Machine-learning estimates, not calculations

| formula | functional | remark | work of separation [J/m²] |
|---|---|---|---|
| tetragonal V8N (110)/cubic SrS (100) stack | ML-r2SCAN+rVV10 | this method failed a lab check: work of separation | 1.32 |
| F-43m GaSb(100) on Fm-3m LiI(100) | ML-r2SCAN+rVV10 | - | 0.42 |
| Td-TaIrTe4 (001)/orthorhombic CaAg (001) stack | ML-r2SCAN+rVV10 | - | 1.04 |
| cubic TiC (100)/rock-salt GdSb (100) stack | ML-r2SCAN+rVV10 | - | 1.97 |
| Fd-3m Si(110) on R-3c PrAlO3(01-12) | ML-r2SCAN+rVV10 | - | 1.62 |
| monoclinic NbTe2 (20-1)/C15 LuIr2 (100) stack | ML-r2SCAN+rVV10 | - | 1.69 |
| hexagonal NbSi2 (10-10)/cubic Tl2PtCl6 (110) stack | ML-r2SCAN+rVV10 | this method failed a lab check: work of separation | 1.82 |
| orthorhombic HfSi2 (010)/hexagonal MoN (10-10) stack | ML-r2SCAN+rVV10 | - | 3.38 |